README: all listed values are machine-learned estimates of what the stated method would give and should not be cited as calculations or measurements. Some random noise has been added.

For C at a site normally held by Si at the interface that Si(110) forms with CuAl (remark: an idealized interface), estimated DFT (r2SCAN) gives the solute segregation energy (energy with the dopant at its preferred interface site less that with it in the semiconductor) as -1.11 eV.
When the Na (bcc)/Si(001) interface with the Co interstitial (remark: an idealized interface) is treated with estimated DFT (r2SCAN), the segregation energy (dopant energy at the best interface site minus that inside the semiconductor) is -1.2 eV.
If you need the segregation energy per dopant atom for a single As atom replacing Si at the boundary between SiGe(110) and a film of NiGa (remark: an idealized interface), estimated DFT (r2SCAN) gives -1.3 eV.
The estimated DFT (r2SCAN) prediction for the segregation energy (negative when the best interface site is more stable than a site inside the semiconductor) of As substituting for Si placed at the a-Al2O3-on-Si(001) interface (remark: an idealized interface; a learned potential made the glass) is -0.8 eV.
What does estimated DFT (r2SCAN) give for the segregation energy of the S_i defect at an interface site in the Pt2Ge (Fe2P type)/Si(111) stack (remark: an idealized interface)? about -0.6 eV.
In the case of Ge on a host lattice site at the interface of alpha-FeSi2 on Si(001) (remark: an idealized interface), the minimum segregation energy (interface minus semiconductor interior, at the most favourable site) from estimated DFT (r2SCAN) is -0.2 eV.
In the estimated DFT (r2SCAN) description of the Ni3Sn4/Si(111) interface with one Bi atom in place of a host Si atom (remark: an idealized interface), the segregation energy per atom (most stable interface position minus a position inside the semiconductor) is -0.7 eV.
For reference, the estimated DFT (r2SCAN) bulk-to-interface transfer energy (dopant energy at the best interface site minus that in the semiconductor) for the Pt2Ge/Si(001) interface with the Zn interstitial (remark: an idealized interface) is -2.11 eV.
Estimated DFT (r2SCAN) predicts the segregation energy (energy change on moving the dopant from inside the semiconductor to its most stable interface site) for the Re/Si(111) interface with an interstitial vanadium atom (remark: an idealized interface) to be -2.3 eV.
[estimated DFT (r2SCAN)] The interface segregation energy for interstitial Fe located at the Si(111)/Pd5In3 boundary (remark: an idealized interface) is -1.40 eV.
What does estimated DFT (r2SCAN) give for the energy of segregation (dopant at the optimal interface site minus dopant in the semiconductor) of one Cu atom in an interstitial position at the interface between Zr5Ge3 and SiGe(110) (remark: an idealized interface)? -1.2 eV.
As for an extra Mn atom between lattice sites at the interface of Si(001) with an overlayer of a-Sn0.6Zn0.4O1.6 (remark: an idealized interface; a learned potential made the glass), the bulk-to-interface transfer energy (dopant energy at the best interface site minus that in the semiconductor) with estimated DFT (r2SCAN) comes out at -1.08 eV.
